{"formula": "Li2Ca3TiO6", "sg": "C2/m", "xc": "ML-r²SCAN shifted to the HSE06 gap", "V-number": 30.8}
{"formula": "Pb3 S8 Te2", "sg": "P2_13", "xc": "ML-r²SCAN shifted to the HSE06 gap+SOC", "direct optical absorption coefficient α at λ = 589 nm [per μm]": 6.3}